| Compound | Space group | System | Functional | IP [eV] |
|---|---|---|---|---|
| GdAlO3(30-31) surface | P6_3/mmc | - | ML-r²SCAN | 6.03 |
| LiTlO2 | I41/amd | (103) surface | ML-r²SCAN | 5.71 |
| Cs2RhO3(041) surface | Cmcm | - | ML-r²SCAN | 2.32 |
| CuScGeS4 | I-4 | (100) surface | ML-r²SCAN | 6.10 |
| Ta2O(SeO3)2(010) surface | Pcca | - | ML-r2SCAN+rVV10 | 6.08 |
| ZrSn5P6O24(001) surface | C2 | - | ML-r²SCAN | 6.51 |
| NaSr2O(PO4) | I4/mcm | (110) slab | ML-r²SCAN | 3.66 |
| Y3SbTe6(20-1) surface | C2/m | - | ML-r2SCAN+rVV10 | 5.27 |
| LiCa2BrCl3F(001) surface | P-1 | - | ML-r2SCAN+rVV10 | 7.95 |
| BaAg2SiSe4(100) surface | I-42m | - | ML-r2SCAN+rVV10 | 5.09 |
| Bi2SeS2(210) surface | Pnma | - | ML-r2SCAN+rVV10 | 5.57 |
| MgZnS2(010) surface | Cm | - | ML-r²SCAN | 6.54 |
| Pb2MgTeO6(001) surface | P2_1/c | - | ML-r²SCAN | 5.68 |
| Hg6Ga2S9(100) surface | P-4n2 | - | ML-r²SCAN | 6.03 |
| Fr2Se2 | P42/mnm | (110) surface | ML-r²SCAN | 3.07 |
| Ca5Sn2As6(111) surface | Pbam | - | ML-r²SCAN | 3.62 |